These calculated values have been blurred a little, so none is exact.

Turning to As for Si in plane 1 (site 1, with 2 Ge and 2 Si as neighbours) at a contact of amorphous Ti0.50(Si,Ge)0.50 on Si0.5Ge0.5, sample 12, the approximate r²SCAN (Ansatz, unrelaxed) segregation energy E$_{seg}$ from the bulk amounts to -1.03 eV.
For As for Si in plane 4 (site 1, with 4 Si as neighbours) at a contact of amorphous Ti0.50Si0.50 on Si, wide sample 5, we find the approximate r²SCAN (VASP, relaxed) segregation energy E$_{seg}$ from the bulk to be about -0.5 eV.
The short answer is that the approximate r²SCAN (VASP, relaxed, force limit: 0.01) segregation energy E$_{seg}$ from the bulk for the sulfur impurity replacing germanium at site 15, surrounded by 5 Ti and 1 Ge, inside the amorphous Ti$_{0.50}$(Si,Ge)0.50 film contacting Si$_{0.5}$Ge$_{0.5}$ (wide sample 7) is about -3.25 eV.
Approximate HSE06 + spin-orbit coupling segregation energy E$_{seg}$ from the bulk for In_Si at the a-Ti$_{0.50}$(Si,Ge)0.50/Si$_{0.5}$Ge$_{0.5}$ contact (sample 17, plane 1, site 1, neighbors: 1 Ti, 1 Ge, 3 Si): -1.1 eV.
Entry for substitutional Sb on Si site 3 (4 Ti and 2 Si neighbors) in layer 1 of the a-Ti$_{0.50}$Si$_{0.50}$/Si interface (sample 7): approximate HSE06 + spin-orbit coupling segregation energy E$_{seg}$ from the bulk = -1.1 eV.
The segregation energy E$_{seg}$ from the bulk for substitutional Ga on Si site 1 of plane 2, with 4 Si nearest neighbors, in sample 2 of an amorphous Ti$_{0.33}$Si$_{0.67}$ contact to Si, according to approximate r²SCAN (VASP, relaxed), is about -0.5 eV.
Note that the approximate r²SCAN (VASP, unrelaxed, k points: 4) segregation energy E$_{seg}$ from the bulk for Se for Si in plane 4 (site 2, with 2 Ge and 2 Si as neighbours) at a contact of amorphous Ti0.50(Si,Ge)0.50 on Si0.5Ge0.5, sample 13 is about -1.05 eV.
